ML-r2SCAN meta-GGA gives KSbP2S6 in P21, monoclinic a square of the maximum thickness-mode electromechanical coupling factor of 15.7 %.

ML-r²SCAN+rVV10 and r²SCAN predicts that NpTaS6 in Pm, monoclinic has a square of the maximum thickness-mode electromechanical coupling factor of 0.4 %.

ML-r2SCAN meta-GGA gives LaGa3(ScO3)4 in R32, rhombohedral a square of the maximum thickness-mode electromechanical coupling factor of 0.7 %.

ML-r²SCAN+rVV10 and r²SCAN gives YTiS6 in Pm, monoclinic a square of the maximum thickness-mode electromechanical coupling factor of 0.3 %.

ML-r2SCAN meta-GGA gives Mn(ClO3)2 in P21, monoclinic a square of the maximum thickness-mode electromechanical coupling factor of 1.2 %.

ML-r2SCAN meta-GGA predicts that La7B9Te2O30 in Pmn21, orthorhombic has a square of the maximum thickness-mode electromechanical coupling factor of 0.6 %.

ML-r2SCAN meta-GGA predicts that BiGeSbO6 in P312, trigonal has a square of the maximum thickness-mode electromechanical coupling factor of 0.1 %.

ML-r2SCAN meta-GGA gives IrNb3(VO4)6 in R3, rhombohedral a square of the maximum thickness-mode electromechanical coupling factor of 1.4 %.

ML-r2SCAN meta-GGA predicts that AcInTeO6 in P312, trigonal has a square of the maximum thickness-mode electromechanical coupling factor of 0.3 %.

ML-r2SCAN meta-GGA predicts that InPSeS3 in P1, triclinic has a square of the maximum thickness-mode electromechanical coupling factor of 1.0 %.

ML-r²SCAN+U and HSE06 gives Zn3CoIn8O16 in P-4m2 a square of the maximum thickness-mode electromechanical coupling factor of 0.1 %.

ML-r²SCAN+rVV10 and r²SCAN predicts that CuB6As2H4SCl in Ima2 has a square of the maximum thickness-mode electromechanical coupling factor of 1.2 %.

ML-r²SCAN+rVV10 and r²SCAN predicts that HgMg2Te2Se in Aea2 has a square of the maximum thickness-mode electromechanical coupling factor of 1.0 %.

ML-PBEsol+U predicts that Sr3Ru2O7 in Cmc21 has a square of the maximum thickness-mode electromechanical coupling factor of 0.3 %.

ML-r2SCAN meta-GGA gives BiAlO2S in P4mm a square of the maximum thickness-mode electromechanical coupling factor of 13.1 %.

ML-r²SCAN+rVV10 and r²SCAN gives AgScTe2 in I-42d, tetragonal a square of the maximum thickness-mode electromechanical coupling factor of 0.1 %.